Machine-learning estimates for known or invented materials (not calculations)

ML-r2SCAN+U predicts that V6Cu3Ni4GeAs2O16 (Cm, no. 8) has an electron effective mass of 4 m_e. ML-DFT-r2SCAN predicts that SrAlH5 (Pbcm, no. 57) has an electron effective mass of 0.6 m_e.